# Output of a DFT surrogate for possibly hypothetical materials (not calculations)

La3YBe12Au8 (space group P1); ML-DFT (r2SCAN); plasma frequency 3.17 eV
Ir3La2Rh (space group R-3m, No. 166); ML-DFT (r2SCAN); plasma frequency 3.19 eV
CuIrSn2Y (space group I-4m2, No. 119); ML-DFT (r2SCAN); plasma frequency 4.64 eV
In2Ni3S2 (space group R-3m, No. 166); ML-r²SCAN+rVV10; plasma frequency 3.13 eV